Machine-learning estimates for possibly hypothetical materials:

With ML-r²SCAN, we obtain for V10Hg4Sb3C5 in R-3m a FM stabilisation energy against the most favourable competing order of -4 meV per magnetic atom.

Calculations on monoclinic HfO7Si2Ti in No. 5 with ML-r2SCAN+U yield an effective hole mass for density of states calculations of 17.8 m_e.